Estimated by a model fitted to DFT

Formula & Theory & Remark & Result \\
\hline
orthorhombic W2C(101) deposited on W(111) [Pm-3n] & estimated r2SCAN+rVV10 & - & work of separation per unit area 6.4 J/m² \\
Im-3m Nb(110) on P-4m2 Ga2AsP(100) [zincblende (110)] & estimated r2SCAN+rVV10 & this method failed a lab check: work of separation & work of separation per unit area 2.7 J/m² \\
cubic Ir3Ge7(100) deposited on cubic Ge(100) & estimated r2SCAN+rVV10 & this method failed a lab check: work of separation & work of separation per unit area 2 J/m² \\
cubic YPt2(110) deposited on trigonal TiSe2(0001) & estimated r2SCAN+rVV10 & - & work of separation per unit area 1.4 J/m² \\
tetragonal ZrH2(101) deposited on orthorhombic AlGaN2(100) [wurtzite (11-20)] & estimated r2SCAN+rVV10 & this method failed a lab check: work of separation & work of separation per unit area 1.7 J/m² \\
hexagonal WN(10-10) deposited on cubic RuSi(100) & estimated r2SCAN+rVV10 & this method failed a lab check: work of separation & work of separation per unit area 2.6 J/m² \\
cubic Cu(100) deposited on orthorhombic Te2SO7(010) & estimated r2SCAN+rVV10 & this method failed a lab check: work of separation & work of separation per unit area 0.4 J/m² \\
cubic Ir(100) deposited on rhombohedral Bi(0001) & estimated r2SCAN+rVV10 & - & work of separation per unit area 2.8 J/m² \\
cubic Na(110) deposited on cubic C(100) & estimated r2SCAN+rVV10 & this method failed a lab check: work of separation & work of separation per unit area 1.5 J/m² \\
cubic Cr(100) deposited on monoclinic Ir4Si5(001) & estimated r2SCAN+rVV10 & - & work of separation per unit area 3.8 J/m² \\
R3c BiAlO3(11-20) on P42/mnm CoF2(100) & estimated r2SCAN+rVV10 & - & work of separation per unit area 1.9 J/m² \\
Zr(0001)/VC(001) (rock salt type) interface & estimated r2SCAN+rVV10 & this method has passed no lab check, and failed one on pairs that react & interface separation energy 4.1 J/m² \\